Surrogate-model predictions

With estimated DFT-HSE06, we obtain for a pair made of Sr incorporated on the Al sublattice and an O interstitial in α-alumina a pairing energy (positive means attraction) for Sr_{Al}^-1 + O_{i}^0 -> (Sr_{Al}–O_{i})^-1 of 0.75 eV.
Calculations on a pair made of Ga incorporated on the Si sublattice and S incorporated on the Si sublattice in 4H-silicon carbide with estimated DFT-HSE06 yield a pairing energy (positive means attraction) for Ga_{Si}^-1 + S_{Si}^+1 -> (Ga_{Si}–S_{Si})^0 of 0.62 eV.